These calculated values have been blurred a little, so none is exact.

For Tiᵢ migration in ZnO (zinc oxide) (net charge +4) (remark: In r2SCAN a form with the displaced host atom further from the guest, or the host further rearranged, lies up to 0.5 eV below the lowest compact form), approximate r2SCAN gives the upper bound on the 3D migration barrier as about 1.5 eV.
This section concerns Tiᵢ migration in monoclinic hafnium oxide (net charge +4), whose upper bound on the 3D migration barrier in approximate r2SCAN is about 2.73 eV.
For Geᵢ migration in orthorhombic yttrium fluoride (net charge +4), the approximate r2SCAN upper bound on the 3D migration barrier is about 2.5 eV.
With approximate r2SCAN, the upper bound on the 3D migration barrier for the Mg–vacancy pair moving on the Ga sublattice in GaN (gallium nitride) (net charge -4) (remark: The guest and the vacancy have formal charges of one sign, so they may repel, and be kept together only by the definition) is about 3.21 eV.
Question: For Nᵢ migration in ordered ferroelectric Hf₀.₅Zr₀.₅O₂ (triply positive), what is the (0 0 1) in-plane migration barrier (upper bound) in approximate r2SCAN? Answer: about 0.2 eV.
Approximate r2SCAN predicts the upper bound on the 3D migration barrier for Sb migration by the interstitial mechanism in GaN (P63mc, wurtzite, charge +3) (remark: In r2SCAN another form that isn't compact lies up to 0.1 eV below the one that the barrier counts from) to be 2.8 eV.
